ML-HSE06 predicts that rhombohedral Tl₃Y₃PaSe₈ [R-3m, no. 166] has a predicted direct band gap of 1.96 eV.
ML-HSE06 gives CaSiAg2Se3S [I4122] a predicted direct band gap of 1.79 eV.
ML-HSE06 predicts that monoclinic BaLa₂MoO₆ [P2₁, no. 4] has a predicted direct band gap of 1.90 eV.
ML-HSE06 gives tetragonal SrZnGeO₄ [P4₁22, no. 91] a predicted direct band gap of 4.09 eV.
ML-HSE06 gives triclinic Rb₇Ta₇Si₃W₇N₃₂ [P-1, no. 2] a predicted direct band gap of 2.42 eV.
ML-r2SCAN gives tetragonal AgCdInS₃ [P4/nmm, no. 129] a predicted direct band gap of 0.42 eV.
ML-HSE06 predicts that triclinic C₁₇H₂₀F₂N₄O₃S [P1, no. 1] has a predicted direct band gap of 4.21 eV.
ML-HSE06 predicts that Ba6ZrO8 [Fm-3m] has a predicted direct band gap of 3.98 eV.